These calculated values have been blurred a little, so none is exact

[approximate HSE06 hybrid DFT] sapphire (aluminum(III) oxide), C_{Al}-Va_{Al} associate (remark: v_Al can rearrange into a lower defect): pair binding energy for C_{Al}[+] + Va_{Al}[0] -> (C_{Al}-Va_{Al})[+] (positive = bound) = 1.42 eV
[approximate HSE06 hybrid DFT] wurtzite GaN (P63mc), Mn on Ga's site next to interstitial H: pair binding energy for neutral pair from neutral constituents (positive = bound) = 2.73 eV